Machine-learning estimates for possibly hypothetical materials (not simulated directly):

At the ML-HSE level, Rb2KAlP2 (space group Cmce) shows an electronic permittivity of 5.16.

According to ML-r²SCAN, AlF3Lu2O2Te (space group R-3m) has an electronic permittivity of 4.46.

At the ML-HSE level, Al4CdO8Zn (space group F-43m) shows an electronic permittivity of 3.22.

At the ML-HSE level, Ag10K42MnTe27 (space group C2) shows an electronic permittivity of 4.22.

At the ML-HSE level, AgCd2GaO4 (space group I-42d) shows an electronic permittivity of 4.60.

According to ML-r²SCAN, YAgOTe (space group P4/nmm) has an electronic permittivity of 7.72.

At the ML-r²SCAN and HSE06 level, CrO7S2 (space group P2_1/c) shows an electronic permittivity of 2.80.

At the ML-HSE level, Li2O (space group P-3) shows an electronic permittivity of 2.67.

At the ML-r²SCAN level, Cd3MgS4 (space group I-42m) shows an electronic permittivity of 4.96.

At the ML-r²SCAN level, Rb11Cd4Pb3Cl25 (space group P-3m1) shows an electronic permittivity by r2SCAN of 2.87.

At the ML-HSE level, Ba3(NbO4)2 (space group P3) shows an electronic permittivity of 3.18.

According to ML-r²SCAN, InMg2O6Ta (space group R3) has an electronic permittivity by r2SCAN of 3.98.

At the ML-r²SCAN level, Ge2In3O14SbSr3 (space group P321) shows an electronic permittivity by r2SCAN of 3.42.

At the ML-r²SCAN level, Mo3O19Si2Te2 (space group P-1) shows an electronic permittivity of 4.20.

At the ML-HSE level, CFIrO3 (space group P-62c) shows an electronic permittivity of 3.44.

At the ML-r²SCAN level, AlCd2Na2S7 (space group I-4) shows an electronic permittivity by r2SCAN of 4.54.

According to ML-HSE, GeS2Sn (space group P2_1/c) has an electronic permittivity of 10.5.

At the ML-HSE level, AgInSe2 (silver indium selenide) (space group I-42m) shows an electronic permittivity of 7.09.

According to ML-HSE, Co2F6In (space group P4_2/mnm) has an electronic permittivity of 2.42.

At the ML-HSE06, on the structure from r²SCAN level, KN11Si2Sr2V4 (space group P2/c) shows an electronic permittivity in HSE06 of 5.82.

According to ML-HSE, NaFeF3 (sodium iron trifluoride) (space group Pnma) has an electronic permittivity of 2.16.

According to ML-HSE, Be2O7Sm2Ti (space group P-42_1m) has an electronic permittivity of 3.71.

According to ML-r²SCAN, Mg2HgTe3 (space group P61) has an electronic permittivity by r2SCAN of 6.64.

According to ML-r²SCAN, Ba12Sr3Li12As28P12 (space group Pnma) has an electronic permittivity by r2SCAN of 8.7.

At the ML-r²SCAN+U and HSE06 level, Cu5FeO13Rh6 (space group P2_1) shows an electronic permittivity of 7.53.

According to ML-HSE, KGdO2 (space group R-3m) has an electronic permittivity of 3.33.

At the ML-HSE level, Ba6C2O22Sb3Si4Tb3 (space group Pm) shows an electronic permittivity of 3.48.

According to ML-r²SCAN, YbBrF (space group P4/nmm) has an electronic permittivity of 4.01.

At the ML-r²SCAN level, CdInLaS3Se (space group P1) shows an electronic permittivity of 6.48.

According to ML-HSE, AlGeO4Rb (space group Pna2_1) has an electronic permittivity of 2.47.

At the ML-r²SCAN level, BrHoO4W (space group I422) shows an electronic permittivity by r2SCAN of 3.64.

At the ML-r²SCAN level, Cs6GaSn2BTe13 (space group P21/c) shows an electronic permittivity by r2SCAN of 5.95.